Estimates, from a fitted model

For each compound: ML-estimated bandgap [eV]; ML-estimated Debye characteristic temperature [K]
Gd3MoW3Cl3O15 = 3.3 274
CdAg$_3$Te$_2$ = 0.50 146
Li0.21Na0.79AsSe2 = 1.7 189
Dy$_{1.94}$Ho$_{0.06}$S$_3$ = 2.7 291
K2Al2SiS6 = 4.0 270
Fe0.25Al0.75I3O9 [P63] = 2.6 283
CsCu(AsSe4)2 = 1.4 155
Al$_{0.9}$Zn$_{0.1}$Sb$_{0.77}$Te$_{0.23}$ = 1.6 266